Estimates, from a fitted model

For each compound: ML-estimated thermal conductivity [W m⁻¹ K⁻¹]; ML-estimated bulk modulus [GPa]; ML-estimated formation enthalpy [eV atom⁻¹]; ML-estimated mean atomic volume [Å³]
Cu3NbS3.91Se0.09, 3.77 43 -0.71 20.4
AlNbRe2, 33.0 250 -0.32 15.29
FeHfSb, 10.0 130 -0.50 18.41
CuGaTa2, 24.1 190 -0.19 15.48
Ba4Zr2Si3F28, 1.59 46 -3.92 13.91
Cd0.27Mn0.73Te, 1.97 36 -0.50 31.0
RhSn2Cs2Li3Br12, 0.399 14 -1.35 31.2
Y4Ge3O12 [I-43d, #220], 5.0 130 -3.09 13.55
Ca4ErIn3O10, 2.18 130 -2.79 13.73
Hf0.04Zr1.08Ir0.98Sb0.9, 7.1 160 -1.03 20.4
Ir2Ba3Se7, 0.93 51 -1.24 27.1
NiP2O6, 5.8 80 -2.20 11.40
Ba0.87Sr0.13F2, 3.30 59 -4.18 19.16
MgSb [Pbca, #61], 2.86 42 -0.37 27.2
OBr, 2.15 9 -0.07 22.1
Ca0.999Dy0.001MoO4, 3.84 80 -2.68 12.99
NdAl0.94Ga0.06O3 [Pnma, #62], 6.1 190 -3.65 10.68
SnRuSc2, 21.6 110 -0.73 19.12
SmSi2Pd2 [I4/mmm, #139], 30.0 140 -0.94 17.16
Sr3La2B6O15, 2.35 100 -3.20 12.23
Co10SrP6, 3.30 170 -0.63 12.31
KCs2I3, 0.83 12 -1.76 48.2
AsO3Tl3, 0.77 26 -1.00 20.4
MgSe0.9S0.1, 2.57 64 -1.54 20.3
Cu12Sb3.76P0.24S13, 0.66 44 -0.31 18.98
BiKTeO, 0.90 32 -1.03 27.5
LuGaO3, 9.9 190 -3.11 11.96
CsHoO2 [R-3m], 2.13 90 -3.00 18.31
SrSiP2, 5.6 61 -0.85 22.7
Cu2Er7S2, 5.4 71 -0.90 23.2
CoSb0.42Sn0.58Ti, 7.6 130 -0.48 17.23
Ca2GeO3 [Immm, #71], 3.37 90 -2.68 14.76